{"compound": "Ta2VIr2PtAl2P", "space_group": "I-4m2", "method": "ML-r²SCAN", "E_coh [eV atom⁻¹]": 6.51}
{"compound": "AuB", "space_group": "Pnma", "method": "ML-r²SCAN", "E_coh [eV atom⁻¹]": 4.60}
{"compound": "Cu2SbTaTe4", "space_group": "Pmn2_1", "method": "ML-r²SCAN", "E_coh [eV atom⁻¹]": 3.64}
{"compound": "Na3GaSiO5", "space_group": "P21/c", "method": "ML-r²SCAN", "E_coh [eV atom⁻¹]": 4.86}
{"compound": "Sr2Au5Ga2", "space_group": "P4/mmm", "method": "ML-r²SCAN", "E_coh [eV atom⁻¹]": 3.48}
{"compound": "KAl8TeBi2In7", "space_group": "R3m", "method": "ML-r²SCAN", "E_coh [eV atom⁻¹]": 2.88}
{"compound": "Mg2ZrPt9", "space_group": "P4/mmm", "method": "ML-r²SCAN", "E_coh [eV atom⁻¹]": 5.85}
{"compound": "Ti2Fe7Si2Ni11", "space_group": "I-4", "method": "ML-r²SCAN", "E_coh [eV atom⁻¹]": 4.93}
{"compound": "KMgScF6", "space_group": "Imma", "method": "ML-r²SCAN", "E_coh [eV atom⁻¹]": 5.17}
{"compound": "Sr2YRhO6", "space_group": "P21/c", "method": "ML-r²SCAN", "E_coh [eV atom⁻¹]": 5.59}
{"compound": "C20H12Mg3N2O12", "space_group": "P-1", "method": "ML-r2SCAN+rVV10", "E_coh [eV atom⁻¹]": 5.54}
{"compound": "Cs2Re3SnSe8", "space_group": "C2/c", "method": "ML-r²SCAN", "E_coh [eV atom⁻¹]": 4.13}
{"compound": "La6GaP2S3", "space_group": "C2/m", "method": "ML-r²SCAN", "E_coh [eV atom⁻¹]": 5.50}
{"compound": "ThTa6Zn16W", "space_group": "R3m", "method": "ML-r²SCAN", "E_coh [eV atom⁻¹]": 3.72}
{"compound": "ZrWIr6", "space_group": "P-6m2", "method": "ML-r²SCAN", "E_coh [eV atom⁻¹]": 7.67}
{"compound": "Sc5C4N", "space_group": "R-3m", "method": "ML-r²SCAN", "E_coh [eV atom⁻¹]": 6.41}
{"compound": "MnCoCu2Ni12", "space_group": "R-3m", "method": "ML-r²SCAN", "E_coh [eV atom⁻¹]": 4.50}
{"compound": "Sc4Co3In", "space_group": "P4/mmm", "method": "ML-r²SCAN", "E_coh [eV atom⁻¹]": 4.46}
{"compound": "CaHf2ScIn2B2", "space_group": "P4/mmm", "method": "ML-r²SCAN", "E_coh [eV atom⁻¹]": 5.03}
{"compound": "Ca12Si3S16(SH)4", "space_group": "P-4", "method": "ML-r²SCAN", "E_coh [eV atom⁻¹]": 4.45}
{"compound": "Te6F14Br3N2NaO8", "space_group": "P-1", "method": "ML-r2SCAN+rVV10", "E_coh [eV atom⁻¹]": 3.36}
{"compound": "Nb2Mo2O11", "space_group": "R-3m", "method": "ML-r²SCAN", "E_coh [eV atom⁻¹]": 6.15}
{"compound": "Cu18Ag7BiSb7O31", "space_group": "Amm2", "method": "ML-r2SCAN+rVV10", "E_coh [eV atom⁻¹]": 4.06}
{"compound": "W5Ta11", "space_group": "Pm", "method": "ML-r²SCAN", "E_coh [eV atom⁻¹]": 7.95}